Rough figures, taken from calculations and perturbed at random.

The approximate r²SCAN+rVV10 with HSE06 band edges prediction for the barrier height for electrons going from WS₂ to PbFI of PbFI/WS₂ bilayer is -0.59 eV.
The barrier height for electrons going from SnS₂ to YOI that approximate r²SCAN+rVV10 with HSE06 band edges assigns to YOI/SnS₂ bilayer is about 2.38 eV.
When MgAl₂Se₄/WSi₂N₄ bilayer is treated with approximate r²SCAN+rVV10 with HSE06 band edges, the barrier height for electrons going from WSi₂N₄ to MgAl₂Se₄ is about 0.06 eV.
The entry for InSe/PbBi₂Te₄ bilayer records the approximate r²SCAN+rVV10 with HSE06 band edges barrier height for electrons going from PbBi₂Te₄ to InSe as 0.94 eV.
For a system consisting of PbBi₂Te₄/In2Se3-oct bilayer, the approximate r²SCAN+rVV10 with HSE06 band edges barrier height for electrons going from In₂Se₃-oct to PbBi₂Te₄ is 0.08 eV.
The approximate r²SCAN+rVV10 with HSE06 band edges result for the barrier height for electrons going from BiTeI to GaTe of GaTe on BiTeI is 1.27 eV.
Approximate r²SCAN+rVV10 with HSE06 band edges puts the barrier height for electrons going from MoTe₂ to SnS₂ for SnS2 on MoTe2 (remark: unreliable, as it has next to no gap) at about -1.00 eV.
The value we adopt for the approximate r²SCAN+rVV10 with HSE06 band edges barrier height for electrons going from Cu₂WS₄ to MoS₂ of MoS₂/Cu₂WS₄ bilayer is about 0.04 eV.
Approximate r²SCAN+rVV10 with HSE06 band edges puts the barrier height for electrons going from Mo₀.₅W₀.₅Te₂ to ZrSe₂ for ZrSe₂/W₀.₅Mo₀.₅Te₂ bilayer (remark: unreliable, as it has next to no gap) at about -0.97 eV.
Density functional theory with approximate r²SCAN+rVV10 with HSE06 band edges puts the barrier height for electrons going from ZrS₂ to SbI₃ for SbI₃/ZrS₂ bilayer at about 1.46 eV.
The short answer is that the approximate r²SCAN+rVV10 with HSE06 band edges barrier height for electrons going from WSe₂ to WTeS for WTeS/WSe₂ bilayer is about -1.25 eV.
If you need the barrier height for electrons going from MoSeS to TiNBr for TiNBr on MoSeS, approximate r²SCAN+rVV10 with HSE06 band edges gives about -0.57 eV.
In the case of WSeTe/phosphorene bilayer, the barrier height for electrons going from phosphorene to WSeTe from approximate r²SCAN+rVV10 with HSE06 band edges is about 0.7 eV.
Modelling LaOCl/PtTe₂ bilayer with approximate r²SCAN+rVV10 with HSE06 band edges, one finds that the barrier height for electrons going from PtTe₂ to LaOCl is about 1.78 eV.
As for LaOCl/In2Se3-tet bilayer, the barrier height for electrons going from In₂Se₃-tet to LaOCl with approximate r²SCAN+rVV10 with HSE06 band edges comes out at 2.09 eV.
As for BiOCl/MoS₂ bilayer, the barrier height for electrons going from MoS₂ to BiOCl with approximate r²SCAN+rVV10 with HSE06 band edges comes out at about -1.15 eV.
In the approximate r²SCAN+rVV10 with HSE06 band edges description of PtSeTe/W₀.₅Mo₀.₅S₂ bilayer, the barrier height for electrons going from Mo₀.₅W₀.₅S₂ to PtSeTe is about 0.5 eV.
Q: What is the approximate r²SCAN+rVV10 with HSE06 band edges barrier height for electrons going from SnS₂ to MoSe₂ for MoSe2 on SnS2? A: 1.06 eV.
